1. Ba2NF (Fd-3m): ML-DFT-r2SCAN low-frequency dielectric constant 50.6
2. AlNiSn2 (I4/mmm), (112) surface: ML-r2SCAN+rVV10 E_vac − EF 4.33 eV
3. P-42_1m BaSe3(100)/Immm CsS(101) heterojunction: ML-r2SCAN+rVV10 with HSE06 band edges ΔEv (BaSe3 relative to CsS) -0.54 eV
4. cubic Mg3P2, substitutional Sn on the P site (Sn_P): ML-r2SCAN with HSE06 band edges (remark: further charges may be stable) transition level ε(+/0) measured from the VBM 0.73 eV
5. Sr3P2Se8 (P2_1/c): ML-r2SCAN+rVV10 effective mass of electrons 0.61 m_0
6. Co2MnY2 (Immm), (013) surface: ML-DFT-r2SCAN E_vac − EF 3.35 eV
7. Ni3Sn4–CdTe(001) interface: ML-DFT-r2SCAN interfacial energy σ 0.78 J/m^2
8. SPdIn6 (P4/mmm): ML-DFT-r2SCAN bulk elastic modulus 58 GPa
9. interface between Pd(111) and NaCl(001): ML-r2SCAN+rVV10 with HSE06 band edges electron barrier height 3.19 eV
10. In0.9375Ga0.0625As–Al0.8125Ga0.1875As0.4375Sb0.5625 heterointerface, strained to InP (001): ML-HSE06 + SOC (remark: this method failed a lab check) ΔEv (In0.9375Ga0.0625As relative to Al0.8125Ga0.1875As0.4375Sb0.5625) 0.01 eV
11. monolayer WSSe (S side down) on Ag(100): ML-r2SCAN+rVV10 Wad (unrelaxed) 0.70 J/m^2
12. interface between W(110) and O-terminated PtCoO2(0001): ML-r2SCAN+rVV10 (remark: this method failed a lab check) work of interfacial separation per unit area 4.54 J/m^2
13. ScCrF6 (P-1), (10-1) surface, from the bulk band edges: ML-DFT-HSE06 ionization potential (IP) 9.95 eV
14. Cu3SrLi4F12 (Im-3): ML-r2SCAN0 low-frequency dielectric constant 8.1
15. GeO2 (P3_221), substitutional Fe on the Ge site (Fe_Ge): an ML model of the study of a defect (r2SCAN, against HSE06's band edges, with one trapped carrier's self-interaction removed) (remark: further charges may be stable) defect formation energy for a midgap Fermi level, minimized over the allowed atomic chemical potentials 1.53 eV
16. ML MoSSe (S side down) on a RhTe2 electrode: ML-r2SCAN+rVV10 with HSE06 band edges (remark: this method failed a lab check) electron barrier height 0.59 eV
17. Sn2MoTi3 (Cmc2_1): ML-DFT-r2SCAN estimated bandgap 0.00 eV
18. amorphous Ge0.7Sr0.3O1.7 on 4H-SiC: ML-r2SCAN with hybrid band edges (remark: a learned potential made the glass; this method failed a lab check) electron injection barrier 0.09 eV
19. R-3m RbPrSe2(10-14)/Ibam SiS2(010) heterojunction: ML-r2SCAN+rVV10 with HSE06 band edges (remark: 4f levels left out) ΔEv (RbPrSe2 relative to SiS2) 2.16 eV
20. In0.375Al0.625As0.375P0.625–GaAs heterointerface, strained to GaAs (001): ML-HSE06 + SOC (remark: this method failed a lab check) ΔEv (In0.375Al0.625As0.375P0.625 relative to GaAs) -0.57 eV
21. Mg2Ba3 (P-3m1): ML-r2SCAN+rVV10 ΔHf 0.00 eV per atom
22. AlBa3Sb3 (Cmce): ML-DFT-r2SCAN shear modulus G 16.6 GPa
23. Al2ScN3 (C2), (100) surface: ML-DFT-r2SCAN surface energy γ 1.89 J/m^2
24. In2Ag2Te3S (C2): ML-DFT-r2SCAN r2SCAN electronic dielectric constant 9.1